Machine-learning estimates, not calculations

| Compound | System | Method | Stabilization energy of the pair in In_Hf(-1) + N_i(+3) → In_Hf–N_i(+2) [eV] |
|---|---|---|---|
| monoclinic HfO2 | single In atom replacing Hf and the N interstitial on neighbouring sites | surrogate HSE06 | 1.35 |